# Machine-learning estimates for materials that may not exist (not simulated directly)

Sc2WO6 in P321, neutral vacant O site, μ_O at the O-rich limit by ML-r²SCAN => energy of formation 5.85 eV
RbNaGa2F8 in I-4 by ML-r²SCAN => effective hole mass 20.1 m_e
MgHg2O3 in Cmc21 by ML-r2SCANh => predicted band-gap energy 0.77 eV
CaIrY6 in P4/mmm by ML-r²SCAN => predicted band-gap energy 0.00 eV
amorphous Se8Sb6Si53Ag33 by ML-r2SCAN+rVV10 (remark: a learned potential made the glass) => mass density (ρ) 5.70 g/cc
melt-quenched amorphous Ge4Si10Te86 by ML-r2SCAN+D3 (remark: a learned potential made the glass) => predicted band gap excluding tail states 0.97 eV
In0.9375Al0.0625P/AlAs on GaAs(110) by ML-HSE06 with spin–orbit coupling (remark: this method failed a lab check) => conduction band discontinuity ΔE_c (positive if higher in AlAs) 0.18 eV
Ca2HfZrAs4 (10-1) surface in P2/m by ML-r²SCAN => work function φ 4.08 eV
Ba2MgMoO6 (101) surface in I4/m, from the bulk band edges by ML-HSE06 => ionization potential 4.99 eV
La2Ge2Al (110) surface in P4/mbm by ML-RPBE => RPBE adsorption energy of CO -0.97 eV
Hg4V2O9 in P21, vanadium antisite on the Hg site by ML-r2SCAN with HSE06 band edges (remark: further charges may be stable) => (+/0) CTL above the VBM 2.51 eV
Sr3AlBC3O12 in P-1 by ML-r2SCAN0 => E_form -2.62 eV/atom
LaEu3Pa4O16 in C2/c by ML-r2SCAN+U, with HSE06's ε∞ => static dielectric constant ε_0 23.0
R-3 ZnTiO3(0001)/F-43m InSb(111)A by ML-r2SCAN+rVV10 with HSE06 band edges => valence band discontinuity ΔE_v (positive if higher in ZnTiO3) -3.31 eV
LiInSe2 in Amm2 by ML-r2SCAN+rVV10 (remark: without LO-TO splitting) => highest Γ-point phonon frequency 356 cm⁻¹
Zr6FeSb in I4/mmm by ML-r²SCAN => shear modulus of elasticity 40.1 GPa